Surrogate-model predictions

Within surrogate r2SCAN, P in interstitial configuration carrying total charge -1 in Y2O3 (bixbyite) is found to have a migration barrier of 1.46 eV.
Within estimated HSE06, Ni on the In site paired with substitutional S on the P sublattice in zinc-blende InP is found to have a binding energy when E_F lies at the conduction band's bottom of 0.52 eV.
The C_F-F_i complex in fluorite CaF2 was studied in estimated HSE06 (remark: shallow levels aren't counted), where its transition level for +4/+2 relative to the VBM equals 3.7 eV.
A complex of the Ga monovacancy and the As_O substitutional defect at nearest-neighbour separation in InGaZnO4 [P2/m] (an ordered alloy) was studied in ML-predicted HSE06 (remark: shallow levels aren't counted), where its thermodynamic +4/+2 level above the valence band equals 1.3 eV.
Vacancy-mediated Pt diffusion in ZrN [Fm-3m] (rock-salt, on Zr's site, paired with a vacancy of Zr) was studied in surrogate r2SCAN, where its rate-limiting migration barrier equals 3.56 eV.
Tellurium replacing an oxygen atom beside lutetium substituting for hafnium in polar orthorhombic HfO2 was studied in ML-HSE06, where its binding energy, neutral complex from neutral partners equals 1.65 eV.
A complex of N on the O site and a C interstitial in alpha-quartz SiO2 was studied in surrogate HSE06, where its fixed-charge binding energy (q = +1) equals 3.98 eV.
Within ML-predicted HSE06, the nearest-neighbour configuration of N on the O sublattice and the Sn-on-La substitution in rhombohedral perovskite LaAlO3 (remark: shallow levels aren't counted) is found to have a transition level for +5/+4 relative to the VBM of 0.22 eV.
Within ML-predicted HSE06, substitutional P on the O site in the first coordination shell of Lu substituting for Al in θ-Al2O3 is found to have a binding energy associated with Lu_Al(0) + P_O(0) → Lu_Al–P_O(0) of 0.08 eV.
Within ML-predicted HSE06, the La_Ga-O_N pair in wurtzite GaN is found to have a binding energy with the Fermi level at the valence band's top of 0.37 eV.
Mn_Ga with a neighbouring V_Ga, q = +1 in zinc-blende GaAs was studied in ML-HSE06, where its migration barrier equals 2.18 eV.
Within ML-r2SCAN, the +2 state of interstitially diffusing C in rutile SnO2 is found to have an activation energy for migration of 1.32 eV.